Learned estimates of DFT results for possibly hypothetical materials:

With ML-r²SCAN with HSE06 band edges, we obtain for Ta on Lu's site in Rb2Lu2Be2Br9F3 (space group P-1) (in the growth that favours it most) (remark: further charges may be stable) a formation energy with the Fermi level at midgap of 1.39 eV.

Calculations on an In substitutional in Si (space group Cmcm, #63) with an ML model of the study of a defect (r²SCAN, against HSE06's band edges) (remark: further charges may be stable) yield an E_form (mid-gap Fermi level, growth conditions favoring the defect) of 1.16 eV.

Calculations on Hg on Sb's site in GaAl4Sb5 (space group Imm2) (in the growth that favours it most) with ML-r²SCAN+rVV10 with HSE06 band edges (remark: further charges may be stable) yield a formation energy with the Fermi level at midgap of 1.82 eV.

Calculations on B-site Si in Bi2BaB4O10 (space group P21/c, #14) (in the growth regime where the defect forms most readily) with ML-r²SCAN with HSE06 band edges (remark: further charges may be stable) yield a formation energy with the Fermi level at midgap of 0.63 eV.

With an ML model of the study of a defect (r²SCAN+rVV10, against HSE06's band edges), we obtain for the Ca interstitial in As2Te2S (space group R-3m, #166) (remark: further charges may be stable) an E_form (mid-gap Fermi level, growth conditions favoring the defect) of 2.50 eV.

Calculations on a Ta monovacancy in TaPaBaO6 (space group Pna21, #33) (in the growth regime where the defect forms most readily) with ML-r²SCAN with HSE06 band edges (remark: further charges may be stable) yield a formation energy with the Fermi level at midgap of 4.86 eV.

With ML-r²SCAN with HSE06 band edges, we obtain for a S monovacancy in GaCuSeS (space group Cc, #9) (in the growth regime where the defect forms most readily) (remark: further charges may be stable) a formation energy with the Fermi level at midgap of 1.70 eV.

Calculations on a S interstitial in PaBiBa2S6 (space group C2/m, #12) (in the growth regime where the defect forms most readily) with ML-r²SCAN+rVV10 with HSE06 band edges (remark: further charges may be stable) yield a formation energy with the Fermi level at midgap of 0.82 eV.

With ML-r²SCAN+rVV10 with HSE06 band edges, we obtain for Dy-site Ni in DyRbS2 (space group R-3m, #166) (in the growth regime where the defect forms most readily) (remark: further charges may be stable) a formation energy with the Fermi level at midgap of 1.54 eV.

With ML-r²SCAN+rVV10 with HSE06 band edges, we obtain for a Zn monovacancy in InZn2AgSe4 (space group I-42m, #121) (in the growth regime where the defect forms most readily) (remark: further charges may be stable) a formation energy with the Fermi level at midgap of 1.12 eV.

With ML-r²SCAN with HSE06 band edges, we obtain for Ca-site Sm in Ca4SiN4 (space group P21/c, #14) (in the growth regime where the defect forms most readily) (remark: further charges may be stable) a formation energy with the Fermi level at midgap of -0.28 eV.

Calculations on interstitial H in SnGe3Se4 (space group Pmn21) with an ML model of the study of a defect (r²SCAN+rVV10, against HSE06's band edges) (remark: further charges may be stable) yield an E_form (mid-gap Fermi level, growth conditions favoring the defect) of 1.40 eV.

With ML-r²SCAN+rVV10 with HSE06 band edges, we obtain for S-site As in InBiTeS2 (space group P21/m, #11) (in the growth regime where the defect forms most readily) (remark: further charges may be stable) a formation energy with the Fermi level at midgap of 0.64 eV.

With ML-r²SCAN with HSE06 band edges, we obtain for Cu-site Th in AlCu2BS4 (space group I-4, #82) (in the growth regime where the defect forms most readily) (remark: further charges may be stable) a formation energy with the Fermi level at midgap of 5.27 eV.

With ML-r²SCAN with HSE06 band edges, we obtain for an Al monovacancy in HgAl2As2S5 (space group Cm, #8) (in the growth regime where the defect forms most readily) (remark: further charges may be stable) a formation energy with the Fermi level at midgap of 1.34 eV.

With ML-r²SCAN+rVV10 with HSE06 band edges, we obtain for the Au interstitial in RbH (space group Fm-3m, #225) (in the growth regime where the defect forms most readily) (remark: further charges may be stable) a formation energy with the Fermi level at midgap of 1.65 eV.